ML-r2SCAN+rVV10 gives monolayer Sb2Te3 on MoSi2(110) an unrelaxed separation energy per unit area of 1.2 J/m2.
ML-r2SCAN+rVV10 predicts that 1L ZrNCl supported on WSi2(110) has an unrelaxed separation energy per unit area of 0.4 J/m2.
ML-r2SCAN+rVV10 predicts that 1L Bi2Te3 supported on Ag(110) has an unrelaxed separation energy per unit area of 0.8 J/m2.
ML-r2SCAN+rVV10 predicts that 1L PtS2 supported on ZrC(100) has an unrelaxed separation energy per unit area of 0.8 J/m2.